Q: What does ML-r²SCAN+rVV10 give for cubic PbTe(110) covered by monoclinic TiS3(001) (remark: this method failed a lab check)?
A: The work of separation is 0.31 J/m².

Q: What does ML-r²SCAN+rVV10 give for cubic SrO(100) covered by W(110) (Im-3m) (remark: this method failed a lab check)?
A: The work of separation is 1.13 J/m².

Q: What does ML-r²SCAN+rVV10 give for cubic Sc4C3(100) covered by cubic Bi2Sn2O7(110) (remark: this method failed a lab check)?
A: The work of separation is 2.92 J/m².

Task: estimate the ML-r²SCAN+rVV10 result for monoclinic SrAl4O7(110) covered by rhombohedral LaAlO3(0001) (remark: this method failed a lab check).
Answer: work of separation 2.22 J/m²

Task: estimate the ML-r²SCAN+rVV10 result for Pnma Ni3B(010) on P21 HfZrO4(001) [ferroelectric hafnia (100)] (remark: this method failed a lab check).
Answer: work of separation 2.09 J/m²

Q: What does ML-r²SCAN+rVV10 give for Im-3m Na(100) on P42/mnm CrO2(100) (remark: this method failed a lab check)?
A: The work of separation is 2.51 J/m².

Task: estimate the ML-r²SCAN+rVV10 result for P-6m2 ZrTe(10-11) on Im-3m Nb(110), fit 3 (remark: this method failed a lab check).
Answer: work of separation 2.89 J/m²

Task: estimate the ML-r²SCAN+rVV10 result for Pm-3m ScF3(110) on P42/ncm AuBr(001) (remark: this method failed a lab check).
Answer: work of separation 0.12 J/m²

Q: What does ML-r²SCAN+rVV10 give for orthorhombic InPO4(001) covered by trigonal Ta2C(0001) (remark: this method failed a lab check)?
A: The work of separation is 3.02 J/m².

Q: What does ML-r²SCAN+rVV10 give for trigonal SiTe2(01-11) covered by orthorhombic Ir3Si4(100) (remark: this method failed a lab check)?
A: The work of separation is 1.69 J/m².

Q: What does ML-r²SCAN+rVV10 give for hexagonal ZnO(10-10) covered by trigonal MgBe2N2(0001) (remark: this method failed a lab check)?
A: The work of separation is 1.28 J/m².

Task: estimate the ML-r²SCAN+rVV10 result for Cmcm Y3Ge4(001) on I-42m Cu2CdSiTe4(103) (remark: this method failed a lab check).
Answer: work of separation 1.32 J/m²

Task: estimate the ML-r²SCAN+rVV10 result for tetragonal SrNb4O6(001) covered by tetragonal Y2BiO2(001) (remark: this method failed a lab check).
Answer: work of separation 1.84 J/m²

Task: estimate the ML-r²SCAN+rVV10 result for cubic Cu(111) covered by hexagonal CaTa4O11(11-20) (remark: this method failed a lab check).
Answer: work of separation 1.20 J/m²

Q: What does ML-r²SCAN+rVV10 give for cubic TiN(100) covered by hexagonal CdBr2(0001) [4H polytype] (remark: this method failed a lab check)?
A: The work of separation is 0.46 J/m².

Q: What does ML-r²SCAN+rVV10 give for Fm-3m Al(110) on P4/nmm Bi2OS2(001), fit 2 (remark: this method failed a lab check)?
A: The work of separation is 0.76 J/m².

Q: What does ML-r²SCAN+rVV10 give for P63/mmc Cd(0001) on P63/mmc YCuO2(11-20), fit 2 (remark: this method failed a lab check)?
A: The work of separation is 0.79 J/m².

Q: What does ML-r²SCAN+rVV10 give for P63/mmc GaS(0001) on I4/mmm Sr4P2O(101) (remark: this method failed a lab check)?
A: The work of separation is 0.41 J/m².

Q: What does ML-r²SCAN+rVV10 give for trigonal BaMg2As2(0001) covered by hexagonal ZnO(10-10) (remark: this method failed a lab check)?
A: The work of separation is 1.59 J/m².

Task: estimate the ML-r²SCAN+rVV10 result for tetragonal Ni3P(110) covered by cubic Na2Te(110) (remark: this method failed a lab check).
Answer: work of separation 0.97 J/m²

Q: What does ML-r²SCAN+rVV10 give for monoclinic InGa3N4(010) [wurtzite (11-20)] covered by cubic InP(100) (remark: this method failed a lab check)?
A: The work of separation is 1.63 J/m².

Task: estimate the ML-r²SCAN+rVV10 result for trigonal GaPO4(0001) covered by cubic Ca(111) (remark: this method failed a lab check).
Answer: work of separation 3.83 J/m²

Task: estimate the ML-r²SCAN+rVV10 result for Pm-3m TbHg(100) on Pn-3m Cu2O(110) (remark: this method failed a lab check).
Answer: work of separation 4.60 J/m²

Task: estimate the ML-r²SCAN+rVV10 result for rhombohedral MgCN2(11-20) covered by orthorhombic YAlO3(001) (remark: this method failed a lab check).
Answer: work of separation 1.50 J/m²

Q: What does ML-r²SCAN+rVV10 give for rhombohedral Ga2O3(0001) covered by rhombohedral RbHoSe2(10-11) (remark: this method failed a lab check)?
A: The work of separation is 0.76 J/m².

Task: estimate the ML-r²SCAN+rVV10 result for tetragonal In(101) covered by cubic LaCd(111), fit 4 (remark: this method failed a lab check).
Answer: work of separation 1.90 J/m²

Task: estimate the ML-r²SCAN+rVV10 result for hexagonal Re(0001) covered by rhombohedral MgTiO3(10-14) (remark: this method failed a lab check).
Answer: work of separation 1.87 J/m²

Task: estimate the ML-r²SCAN+rVV10 result for orthorhombic RuP2(101) covered by cubic Mo3Ge(100) (remark: this method failed a lab check).
Answer: work of separation 3.94 J/m²

Q: What does ML-r²SCAN+rVV10 give for R3m NiS(11-20) on Cmce CoGe2(201) (remark: this method failed a lab check)?
A: The work of separation is 1.66 J/m².

Task: estimate the ML-r²SCAN+rVV10 result for cubic ZnTe(110) covered by cubic IrP3(100) (remark: this method failed a lab check).
Answer: work of separation 0.88 J/m²

Task: estimate the ML-r²SCAN+rVV10 result for orthorhombic Bi2MoO6(100) covered by cubic CsCl(110) (remark: this method failed a lab check).
Answer: work of separation 0.52 J/m²

Q: What does ML-r²SCAN+rVV10 give for cubic BeS(100) covered by cubic Al(100) (remark: this method failed a lab check)?
A: The work of separation is 0.82 J/m².